Machine-learning estimates, not calculations

C2/m Al2O3(100) on C2/c SrAl4O7(100) by ML-predicted r²SCAN+rVV10 => work of separation 0.81 J/m²
MgSe2(100) covered by NiSi2(110) by ML-predicted r²SCAN+rVV10 (remark: this method failed a lab check: work of separation) => work of separation 0.75 J/m²